Learned estimates of DFT results for real and hypothetical materials

[ML-r2SCAN+rVV10 with HSE06 band edges] Ti2AlC (0001)/LuNiSb (110) (remark: this method failed a lab check): p-SBH = 0.18 eV